Approximate values from a learned model for real and hypothetical materials.

When the (001) surface plane of LaCu₂Ge₂ (No. 139) is calculated with ML-DFT (r2SCAN), the WF is 2.5 eV.